# Estimates from a network trained on simulations for possibly hypothetical materials (not simulated directly)

formula; symmetry; case; method; remark; result
amorphous Ge24Si11Se65; -; -; ML-r2SCAN+D3; a learned potential made the glass; E_form -0.25 eV atom⁻¹
Ag2GeS3; Pnnm; -; ML-r²SCAN; -; incompressibility 44.3 GPa
Li2PdO2; Immm, #71; N-for-O substitution (N_O); ML-r2SCAN with HSE06 band edges; further charges may be stable; (−/0) acceptor level above the valence band 2.22 eV
Pb5TiS6; P2/m, #10; (001) face; ML-r²SCAN; -; surface energy γ 0.21 J m⁻²
Hf10Co5B6O4; Pna21, #33; -; ML-r²SCAN; -; ω_p 1.69 eV
In2AsP(001) contacted by WSi2; -; -; ML-r²SCAN; -; interfacial energy γ 1.86 J m⁻²
ScAs(100)/Sr2ZnN2(001) interface; -; -; ML-r2SCAN+rVV10 with HSE06 band edges; this method failed a lab check; E_c − E_F at the interface 0.75 eV
KBiTeSe; R3m, #160; -; ML-r2SCAN+rVV10; -; predicted bandgap 1.51 eV
SrS; Fm-3m, #225; S vacancy (V_S); ML-HSE; further charges may be stable; (0/+) donor level above the valence band 2.90 eV
V; Im-3m; dilute Nb solute; ML-r²SCAN; -; E_sol relative to the pure solute element 0.22 eV
Zn3TeSe2; Fdd2; -; ML-r2SCAN+rVV10; -; direction-averaged phonon thermal conductivity of the isotopically pure crystal at 300 K from the Boltzmann transport equation with r2SCAN 10.5 W/m-K
La2Y3Si15Pt5; Cmmm; -; ML-r2SCAN, quasi-harmonic to first order; -; r2SCAN-calculated average linear thermal expansivity at T = 300 K 8.9 ppm/K
LiGdP2S6; P-1, #2; -; ML-G0W0 with spin-orbit coupling; -; predicted bandgap 4.01 eV
CaIrBi5; P4/mmm, #123; -; ML-r²SCAN; -; ω_p 4.16 eV
Ta8V3Ag2C4S6; P-6m2; -; ML-r²SCAN; -; heat of formation -0.85 eV atom⁻¹
Li3NbO4(100) on top of AlAsO4(0001); -; -; ML-r2SCAN+rVV10 with HSE06 band edges; -; band offset VBM(Li3NbO4) − VBM(AlAsO4) 0.97 eV
largely disordered Al3Ir/a-ZrO2, interfacial oxygen 4.5 nm⁻²; -; -; ML-r²SCAN; "a learned potential made the glass; this method failed a lab check"; effective work function of the metal on the dielectric 3.55 eV
amorphous FeNiTaB (atomic ratio Fe:Ni:Ta:B = 42:37:4:17); -; -; ML-r²SCAN; "a learned potential made the glass; the modulus is about 15% above a fully relaxed glass's"; Young's modulus (Y) 153 GPa
Ag2SnSe3; Cc, #9; -; ML-r²SCAN; -; electronic contribution to the dielectric constant from r2SCAN 11.0
Ba4LaAsS4; Cmcm, #63; Cl-for-S substitution (Cl_S); ML-HSE; further charges may be stable; (0/+) donor level above the valence band 1.22 eV
LiTmGeO4; Imma, #74; -; ML-r²SCAN; -; direction-averaged phonon thermal conductivity of the isotopically pure crystal at 300 K from the Boltzmann transport equation with r2SCAN 6.8 W/m-K
amorphous SiO2/HfO2 with an oxide layer of 50% Gd and 50% Ta; -; -; ML-r²SCAN; "a learned potential made the glass; this method failed a lab check; the HfO2 is largely crystalline"; change in threshold voltage -0.209 V
Hf3TaNb4B12; Cmcm, #63; -; ML-r²SCAN; -; ω_p 4.34 eV
GaP(001) contacted by NbN; -; -; ML-r²SCAN; -; interfacial energy γ 0.68 J m⁻²
In0.75Ga0.25As/In0.1875Ga0.8125As0.9375Sb0.0625 on GaAs(001); -; -; ML-HSE06 + spin-orbit coupling; this method failed a lab check; band offset CBM(In0.1875Ga0.8125As0.9375Sb0.0625) − CBM(In0.75Ga0.25As) 0.33 eV
BeO(11-20) deposited on orthorhombic BiVO4(010); -; -; ML-r2SCAN+rVV10; this method failed a lab check; separation work 1.00 J m⁻²
AlP0.75Sb0.25/In0.6875Ga0.3125P on GaAs(001); -; -; ML-HSE06 + spin-orbit coupling; this method failed a lab check; band offset VBM(AlP0.75Sb0.25) − VBM(In0.6875Ga0.3125P) 0.11 eV
Sr5Si4; C2/m, #12; (001) face; ML-r²SCAN; -; work function φ 2.62 eV
Tl2ZnSiSe4; I-42m, #121; -; ML-r2SCAN+rVV10; -; shear modulus of elasticity 16.1 GPa
amorphous Si–Al–Y–O (19.8 at.% Si, 9.4 at.% Al, 6.8 at.% Y and 64 at.% O); -; -; ML-r²SCAN; a learned potential made the glass; E_form -3.14 eV atom⁻¹
Sr2Zn10TeSeS10; Cm; (010) surface; ML-r²SCAN; -; surface energy γ 0.46 J m⁻²
La4TeS3O2; P21/c; -; ML-HSE; -; optical dielectric constant 6.09